Estimates, from a fitted model

ML-estimated Debye θ [kelvin]
Zn2.5Be0.5Sb2 (zinc beryllium antimonide) is 240
Ti0.09Nb0.91S2 (titanium niobium sulfide) is 310
TbNb10Ni2 is 290
SbN is 300
ZnHg3N (zinc mercury nitride) [Pm-3m] is 120
Nb0.2P0.8B2 is 860
Co1.98Li0.02Ge0.8Sn0.2 is 380
Fe0.7Co0.3Sb2S4 [Pnma] is 250
intermetallic Au2SnYb2 is 170
Sc4Fe7Si6 is 560
Cd2Si (cadmium silicide) is 270
V0.29Ta0.71 is 260
SrSi3 is 410
Sc2Ga7Co12 is 400
intermetallic Mo1.82Pt0.18 is 390
Ba2MnZn2As2Se2 is 230